Calculated results with some random noise added

1. gallium mononitride (GaN), Ca-In pair (Ca_Ga–In_Ga): approximate HSE06 binding energy Eb (> 0 is attractive) for Ca_Ga^{•} + In_Ga^{×} -> (Ca_Ga–In_Ga)^{•} 0.25 eV
2. β-Si3N4 (P63/m), Al on Si's site next to Ti on Si's site: approximate HSE06 binding energy Eb (> 0 is attractive) for Al_Si^{×} + Ti_Si^{×} -> (Al_Si–Ti_Si)^{×} 0.01 eV
3. α-quartz silicon(IV) oxide, Hf-H pair (Hf_Si–H_i): approximate HSE06 binding energy Eb (> 0 is attractive) for Hf_Si^{×} + H_i^{•} -> (Hf_Si–H_i)^{•} 0.01 eV
4. elemental silicon (Si), Sn-H pair (Sn_Si–H_i): approximate HSE06 binding energy Eb (> 0 is attractive) for neutral defects 0.18 eV
5. 4H-carborundum, complex of a substitutional Sc impurity at the Si site and a substitutional vanadium impurity at the Si site: approximate HSE06 binding energy Eb (> 0 is attractive) for neutral defects 1.19 eV
6. sapphire (aluminium oxide), Ga-Ti pair (Ga_Al–Ti_Al): approximate HSE06 (remark: some electrons of Ga_Al(-2) may be the host's own) binding energy Eb (> 0 is attractive) for Ga_Al′′ + Ti_Al′ -> (Ga_Al–Ti_Al)′′′ -0.83 eV
7. wurtzite ZnO (P63mc), F on O's site next to a vacancy of Zn: approximate HSE06 binding energy Eb (> 0 is attractive) for neutral defects 3.13 eV
8. α-quartz germanium oxide, vacancy-H pair (V_O–H_i): approximate HSE06 (remark: the host may rearrange around H_i(-1)) binding energy Eb (> 0 is attractive) for V_O^{×} + H_i′ -> (V_O–H_i)′ 0.86 eV
9. beta-Ga2O3 (C2/m), C on O's site next to Ca on Ga's site: approximate HSE06 binding energy Eb (> 0 is attractive) for C_O′ + Ca_Ga′ -> (C_O–Ca_Ga)′′ -0.96 eV
10. zinc blende Si0.5Ge0.5, Sb-vacancy pair (Sb_Si–V_Si), ordered alloy: approximate HSE06 (remark: Sb_Si–v_Si(-2) can rearrange into a lower defect; Sb_Si–v_Si can rearrange into a lower defect) binding energy Eb (> 0 is attractive) for Sb_Si^{•} + V_Si′′′ -> (Sb_Si–V_Si)′′ 1.39 eV
11. monoclinic hafnium dioxide (P21/c, No. 14), N-Ta pair (N_O–Ta_Hf): approximate HSE06 binding energy Eb (> 0 is attractive) for N_O′ + Ta_Hf′ -> (N_O–Ta_Hf)′′ -0.51 eV
12. aluminium nitride (AlN), Ti-H pair (Ti_Al–H_i): approximate HSE06 binding energy Eb (> 0 is attractive) for neutral defects 2.69 eV
13. diamond-cubic Ge (Fd-3m), B on Ge's site next to interstitial O: approximate HSE06 binding energy Eb (> 0 is attractive) for Fermi level in the middle of the gap 0.93 eV
14. anatase titanium(IV) oxide, Mg-H pair (Mg_Ti–H_i): approximate HSE06 (remark: the host may rearrange around Mg_Ti–H_i(+1)) binding energy Eb (> 0 is attractive) for Mg_Ti^{×} + H_i^{•} -> (Mg_Ti–H_i)^{•} 0.2 eV
15. monoclinic indium gallium zinc oxide (InGaZnO4) (P2/m, No. 10), Zn-vacancy pair (Zn_Ga–V_O), ordered alloy: approximate HSE06 binding energy Eb (> 0 is attractive) for neutral defects 2.44 eV
16. rutile SnO2 (P42/mnm), Ta on Sn's site next to a vacancy of O: approximate HSE06 binding energy Eb (> 0 is attractive) for Fermi level in the middle of the gap -0.58 eV